# Estimates from a network trained on simulations for known or invented materials (not first-principles results)

| crystal | functional | electron barrier [eV] |
|---|---|---|
| MgO(110) (rock salt structure)/Mo(110) interface | ML-r2SCAN+rVV10 with HSE06 band edges | 2.58 |